Approximate values: calculated results with some random noise added.

We report the approximate PBE0 binding energy of the complex for N_O⁰ + N_O⁰ → (N_O-N_O)⁰ (positive if bound) for a N dopant on an O site adjacent to a N dopant on an O site in hafnium silicate (I4₁/amd, #141) as about 1.22 eV.
Approximate DFT-HSE06 predicts the binding energy of the complex for Ga_Al⁰ + V_Al⁰ → (Ga_Al-V_Al)⁰ (positive if bound) for a Ga dopant on an Al site adjacent to the Al vacancy in theta-alumina (C2/m, #12) to be -0.15 eV.
Next is a substitutional P dopant adjacent to a substitutional Si dopant in carbon (Fd3̄m, #227), where approximate DFT-r2SCAN puts the binding energy of the complex for P_C⁺¹ + Si_C⁰ → (P_C-Si_C)⁺¹ (positive if bound) at -2.00 eV.
Going by approximate DFT-r2SCAN, the binding energy of the complex for O_Se⁰ + Ta_W⁻¹ → (O_Se-Ta_W)⁻¹ (positive if bound) for an O dopant on a Se site adjacent to a Ta dopant on a W site in 2H-tungsten diselenide should be 0.59 eV.
[approximate DFT-r2SCAN] The binding energy of the complex for C_O⁻² + Mg_Zr⁻² → (C_O-Mg_Zr)⁻⁴ (positive if bound) for a C dopant on an O site adjacent to a Mg dopant on a Zr site in monoclinic zirconia is -1.4 eV.
For Sc on Hf's site next to Si on Hf's site in HfZrO4 (Pc, an ordered alloy) (remark: some electrons of Sc_Hf–Si_Hf(-3) may be the host's own; some electrons of Si_Hf(-2) may be the host's own), we find the approximate DFT-HSE06 binding energy of the complex for Sc_Hf⁻¹ + Si_Hf⁻² → (Sc_Hf-Si_Hf)⁻³ (positive if bound) to be -0.48 eV.
The approximate DFT-r2SCAN number for the binding energy of the complex for Mg_Si⁻² + Mg_Si⁻² → (Mg_Si-Mg_Si)⁻⁴ (positive if bound) of Mg on Si's site next to Mg on Si's site in beta-Si3N4 (P63/m) (remark: Mg_Si–Mg_Si(-4) may not be converged) is about -2.53 eV.
Note on a Lu dopant on a Hf site adjacent to a F interstitial defect in monoclinic hafnium oxide (P2₁/c, #14) (remark: the host may rearrange around Lu_Hf–F_i(-1); Lu_Hf–F_i can rearrange into a lower defect; the host may rearrange around F_i(0); F_i can rearrange into a lower defect): binding energy of the complex for Lu_Hf⁻¹ + Fᵢ⁰ → (Lu_Hf-Fᵢ)⁻¹ (positive if bound) with approximate PBE0 is 0.92 eV.
For a system consisting of an oxygen–titanium divacancy in antiferrodistortive strontium titanate (remark: sensitive to the host's soft mode; the perfect host can distort, which the reference lacks; the host may rearrange around v_O–v_Ti(+2); a lower state of v_O–v_Ti(+2) may be missing; the host may rearrange around v_Ti(0); v_Ti can rearrange into a lower defect), the approximate DFT-HSE06 binding energy of the complex for V_O⁺² + V_Ti⁰ → (V_O-V_Ti)⁺² (positive if bound) is about 0.69 eV.
With approximate DFT-r2SCAN, the binding energy of the complex for Be_Al⁻¹ + Ga_Al⁰ → (Be_Al-Ga_Al)⁻¹ (positive if bound) for Be on Al's site next to Ga on Al's site in wurtzite AlN (P63mc) is about -0.22 eV.
Within approximate DFT-HSE06, the binding energy of the complex for EF at the CBM (positive if bound) for a F dopant on an O site adjacent to a F dopant on an O site in sinoite (disilicon dinitride oxide) comes to about -0.52 eV.
